Surrogate-model predictions

Formula & Symmetry & Case & Functional & Remark & Result \\
\hline
cubic CdTe & F$\bar{4}$3m, no. 216 & niobium–vacancy pair moving on the cadmium sublattice, zinc-blende, singly negative & surrogate DFT (r2SCAN) & - & migration barrier 1.6 eV \\
alpha-Ge & - & zinc on a lattice site adjacent to nitrogen on a lattice site & ML-predicted hybrid DFT (HSE06) & - & pairing energy ($\mathrm{N_{Ge}}$[1+] + $\mathrm{Zn_{Ge}}$[2-] → ($\mathrm{N_{Ge}}$-$\mathrm{Zn_{Ge}}$)[1-], energy released on pairing) 1.41 eV \\
cubic diamond (C) & - & fluorine on a lattice site adjacent to aluminum on a lattice site & estimated hybrid DFT (HSE06) & shallow levels aren't counted & trap level E$_t$ − E$_v$ (2+/1+) 0.34 eV \\
SiC & P63mc & S migration by the interstitial mechanism, 4H, charge -2 & ML-predicted hybrid DFT (HSE06) & - & migration barrier 1.62 eV \\
alpha-quartz SiO$_2$ & P3$_2$21, no. 154 & potassium at an interstitial site adjacent to fluorine at an interstitial site & ML-estimated hybrid DFT (HSE06) & - & pairing energy (neutral defects, energy released on pairing) 6.95 eV \\
cubic Y$_2$O$_3$ & - & silicon incorporated on the yttrium sublattice adjacent to selenium incorporated on the oxygen sublattice & estimated hybrid DFT (HSE06) & - & pairing energy ($\mathrm{Se_{O}}$[0] + $\mathrm{Si_{Y}}$[2-] → ($\mathrm{Se_{O}}$-$\mathrm{Si_{Y}}$)[2-], energy released on pairing) 1.35 eV \\
bixbyite In$_2$O$_3$ & Ia$\bar{3}$, no. 206 & fluorine incorporated on the oxygen sublattice adjacent to cadmium incorporated on the indium sublattice & ML-hybrid DFT (HSE06) & - & pairing energy ($\mathrm{Cd_{In}}$[1-] + $\mathrm{F_{O}}$[1+] → ($\mathrm{Cd_{In}}$-$\mathrm{F_{O}}$)[0], energy released on pairing) 0.7 eV \\
monoclinic HfO2 & P21/c & Li on Hf's site next to Lu on Hf's site & ML-predicted hybrid DFT (HSE06) & shallow levels aren't counted & trap level E$_t$ − E$_v$ (2+/1+) 0.18 eV \\
alpha-quartz GeO2 & P3121 & N on O's site next to Ta on Ge's site & estimated hybrid DFT (HSE06) & - & pairing energy ($\mathrm{N_{O}}$[2+] + $\mathrm{Ta_{Ge}}$[1+] → ($\mathrm{N_{O}}$-$\mathrm{Ta_{Ge}}$)[3+], energy released on pairing) -1.28 eV \\
wurtzite ZnO & P63mc & Ga on Zn's site next to Sn on Zn's site & ML-estimated hybrid DFT (HSE06) & - & pairing energy ($\mathrm{Ga_{Zn}}$[1+] + $\mathrm{Sn_{Zn}}$[2+] → ($\mathrm{Ga_{Zn}}$-$\mathrm{Sn_{Zn}}$)[3+], energy released on pairing) -0.85 eV \\
hexagonal GaN & - & copper at an interstitial site adjacent to calcium incorporated on the gallium sublattice & ML-predicted hybrid DFT (HSE06) & - & pairing energy (neutral defects, energy released on pairing) 3.6 eV \\
beta-Ga$_2$O$_3$ & - & tin incorporated on the gallium sublattice adjacent to sodium incorporated on the gallium sublattice & ML-predicted hybrid DFT (HSE06) & - & pairing energy (neutral defects, energy released on pairing) 3.57 eV \\
BAs & F-43m & Be migration by the interstitial mechanism, zinc-blende, charge +2 & surrogate DFT (r2SCAN) & - & migration barrier 1.05 eV \\
β-Si$_3$N$_4$ & - & yttrium incorporated on the silicon sublattice adjacent to phosphorus incorporated on the silicon sublattice & surrogate hybrid DFT (HSE06) & - & pairing energy ($\mathrm{P_{Si}}$[1+] + $\mathrm{Y_{Si}}$[1-] → ($\mathrm{P_{Si}}$-$\mathrm{Y_{Si}}$)[0], energy released on pairing) 0.97 eV \\
anatase TiO2 & I41/amd & interstitial C next to interstitial vanadium (V, which isn't a vacancy) & ML-hybrid DFT (HSE06) & - & pairing energy ($\mathrm{C_{i}}$[2+] + $\mathrm{vanadium_{i}}$[1+] → ($\mathrm{C_{i}}$-$\mathrm{vanadium_{i}}$)[3+], energy released on pairing) 0.44 eV \\
InP & F-43m & I migration by the interstitial mechanism, zinc-blende, charge +1 & surrogate hybrid DFT (HSE06) & - & migration barrier 1.12 eV \\
tetragonal HfSiO$_4$ & I4$_1$/amd, no. 141 & selenium–vacancy pair moving on the oxygen sublattice, zircon-type, net charge 0 & ML-predicted hybrid DFT (HSE06) & - & migration barrier 4.37 eV \\
cubic AlAs & F$\bar{4}$3m, no. 216 & migration of the beryllium interstitial, zinc-blende, doubly positive & ML-predicted DFT (r2SCAN) & - & migration barrier 0.49 eV \\
diamond cubic Si & Fd$\bar{3}$m, no. 227 & sodium at an interstitial site adjacent to silver on a lattice site & ML-hybrid DFT (HSE06) & - & pairing energy ($\mathrm{Ag_{Si}}$[0] + $\mathrm{Na_{i}}$[1+] → ($\mathrm{Ag_{Si}}$-$\mathrm{Na_{i}}$)[1+], energy released on pairing) 0.37 eV \\
ZrN & Fm-3m & Pd migration by the vacancy mechanism, rock-salt, on Zr's site, paired with a vacancy of Zr & ML-estimated DFT (r2SCAN) & - & migration barrier 3.02 eV \\
Sc2O3 & Ia-3 & Ge migration by the interstitial mechanism, bixbyite, charge +2 & surrogate DFT (r2SCAN) & - & migration barrier 1.6 eV \\
tetragonal SrTiO$_3$ & - & zinc incorporated on the titanium sublattice adjacent to tungsten incorporated on the strontium sublattice & estimated hybrid DFT (HSE06) & - & pairing energy ($\mathrm{W_{Sr}}$[3+] + $\mathrm{Zn_{Ti}}$[2-] → ($\mathrm{W_{Sr}}$-$\mathrm{Zn_{Ti}}$)[1+], energy released on pairing) 0.53 eV \\
ceria (CeO2) & Fm-3m & Sc on Ce's site next to Ti on Ce's site & ML-predicted hybrid DFT (HSE06) & - & pairing energy ($\mathrm{Sc_{Ce}}$[1-] + $\mathrm{Ti_{Ce}}$[0] → ($\mathrm{Sc_{Ce}}$-$\mathrm{Ti_{Ce}}$)[1-], energy released on pairing) 0.34 eV \\
3C-GaP & - & nickel at an interstitial site adjacent to sodium at an interstitial site & surrogate hybrid DFT (HSE06) & - & pairing energy ($\mathrm{Na_{i}}$[1+] + $\mathrm{Ni_{i}}$[0] → ($\mathrm{Na_{i}}$-$\mathrm{Ni_{i}}$)[1+], energy released on pairing) 0.14 eV \\